amorphous N65Si15Ga14Ca6 oxide by ML-r2SCAN with HSE06's shift (remark: a learned potential made the glass; this method failed a lab check) => predicted Tauc band gap 4.67 eV
orthorhombic Co5CaAs3 (space group No. 63) by ML-r²SCAN => shear modulus 65 GPa
P-3m1 CaMg2Sb2(0001) on Pnma LaAsTe(001) by ML-r2SCAN+rVV10 with HSE06 band edges => VBM of CaMg2Sb2 relative to LaAsTe 0.15 eV
(010)-oriented orthorhombic AlAgTeSe surface (space group No. 24) by ML-r2SCAN+rVV10 => E_surf 0.48 J m-2
La0.5Bi0.5Al0.75Sc0.25O3/Ba0.5Sr0.5TiO3 on Ba0.5Pb0.5TiO3(001) by an ML model of a dielectric-dependent hybrid + SOC (remark: this method failed a lab check) => CBM of Ba0.5Sr0.5TiO3 relative to La0.5Bi0.5Al0.75Sc0.25O3 -1.06 eV
Ba8Pd2Pt (space group C2/m) by ML-r²SCAN => E_f -0.40 eV per atom
Sr2MgAl2Si3O12 (space group P-1), (10-1) surface, from the bulk band edges by ML-HSE06 => IP 8.03 eV
tetragonal Zn2GaBa2 (space group No. 127) by ML-r²SCAN => plasma energy 3.30 eV
amorphous Zn44In43W13 oxide by ML-r2SCAN+rVV10 (remark: a learned potential made the glass) => density (d) 6.57 g/cc
YPd3 on AlN(10-10) by ML-r2SCAN with HSE06 band edges (remark: this method failed a lab check) => electron Schottky barrier 2.76 eV
tetragonal PtMg (space group No. 141) by ML-r²SCAN => intrinsic resistivity at 300 K 4.59 μΩ cm
amorphous Ge7Te78Se15 by ML-r²SCAN (remark: a learned potential made the glass) => static dielectric constant ε0 30.9